Values estimated by a neural network for real and hypothetical materials (not calculations).

Calculations on non-crystalline Ga20As9S71 with ML-hybrid DFT (HSE06) (remark: a learned potential made the glass) yield an estimated bandgap without tail states of 2.35 eV.
With ML-hybrid DFT (HSE06), we obtain for non-crystalline Te11S89 (remark: a learned potential made the glass) an estimated bandgap without tail states of 2.66 eV.
With ML-r2SCAN+D3, we obtain for non-crystalline Ge44Si5Te43Se8 (remark: a learned potential made the glass) an estimated bandgap without tail states of 1.06 eV.
Calculations on amorphous Sb18As24Se58 with ML-hybrid DFT (HSE06) (remark: a learned potential made the glass) yield an estimated bandgap without tail states of 1.98 eV.
With ML-DFT (r2SCAN), we obtain for non-crystalline (SiO2)0.67(Al2O3)0.136(TiO2)0.136(MgO)0.057 (remark: a learned potential made the glass) an estimated band gap including tail states of 3.17 eV.
With ML-DFT (r2SCAN), we obtain for amorphous Si76Ta24 oxynitride with 29% N (remark: a learned potential made the glass) an estimated band gap including tail states of 2.44 eV.
With ML-hybrid DFT (HSE06), we obtain for non-crystalline Ge27Sb7Te29Se37 (remark: a learned potential made the glass) an estimated bandgap without tail states of 1.65 eV.
With ML-hybrid DFT (HSE06), we obtain for amorphous Si53Al47 oxynitride with 28% N (remark: a learned potential made the glass) an estimated band gap including tail states of 4.54 eV.
With ML-hybrid DFT (HSE06), we obtain for non-crystalline (Ga2O3)0.562(MgO)0.438 (remark: a learned potential made the glass) an estimated band gap including tail states of 4.17 eV.
With ML-r2SCAN+D3, we obtain for non-crystalline Ge6Si6As19Se69 (remark: a learned potential made the glass) an estimated bandgap without tail states of 1.81 eV.
With ML-r2SCAN+D3, we obtain for non-crystalline Ge36As20Se44 (remark: a learned potential made the glass) an estimated bandgap without tail states of 1.41 eV.
Calculations on non-crystalline (Al2O3)0.29(MgO)0.49(SiO2)0.219 with ML-hybrid DFT (HSE06) (remark: a learned potential made the glass) yield an estimated band gap including tail states of 5.04 eV.